# A fitted model's guesses

Within ML-r²SCAN+rVV10, Tc(0001) on top of Ba$_{3}$MgNb$_{2}$O$_{9}$(01$\bar{1}$1) (remark: this method failed a lab check) is found to have a work of separation of 1.80 J/m².

Within ML-r2SCAN, VRuIr (#194) is found to have a predicted bandgap energy of 0.00 eV.

Dilute-limit Sb incorporation in Ti (#194) was studied in ML-r2SCAN, where its heat of solution with respect to the pure elemental solute equals -1.33 eV.

Within ML-r²SCAN+rVV10, glassy Bi$_{0.69}$Ba$_{0.22}$Al$_{0.09}$O$_{0.56}$N$_{0.56}$ (remark: a learned potential made the glass) is found to have a Young's modulus of elasticity of 38.5 GPa.

Within ML-r²SCAN+rVV10 with HSE06 band edges, Fm-3m MgSe(100) on P4mm PbTiO3(100) is found to have a ΔE$_{v}$ (MgSe relative to PbTiO$_{3}$) of 1.51 eV.

ML α-In$_{2}$Se$_{3}$ (tetrahedral In down) on a Re(0001) electrode was studied in ML-r²SCAN+rVV10 with HSE06 band edges (remark: this method failed a lab check), where its n-type SBH equals 0.14 eV.

The molybdenum self-interstitial (Mo$_\text{i}$) in ZnMoO$_{4}$ (#12) was studied in ML-HSE06 (remark: further charges may be stable), where its (1+/0) CTL above the VBM equals 3.88 eV.

A tin-on-oxygen substitution (Sn$_\text{O}$) in PrOBr (#129) was studied in ML-r²SCAN+rVV10 with HSE06 band edges (remark: further charges may be stable; 4f levels left out), where its (0/1-) CTL above the VBM equals 3.58 eV.

Within ML-HSE06, Ag3TaO4 (P4122) is found to have a predicted bandgap energy of 2.27 eV.

Within ML-r²SCAN+rVV10, TiCoZnSb$_{2}$ (#39) is found to have a predicted bandgap energy of 0.00 eV.

glassy SiO$_{2}$-ZrO$_{2}$-B$_{2}$O$_{3}$ (molar ratio 67:23.1:9.9) was studied in ML-r²SCAN with HSE06's shift (remark: a learned potential made the glass; this method failed a lab check), where its predicted Tauc band gap equals 5.99 eV.

glassy SiO$_{2}$-MgO-TiO$_{2}$ (molar ratio 70:20:10) was studied in an ML model of a learned potential, where its dens. equals 2.40 g cm⁻³.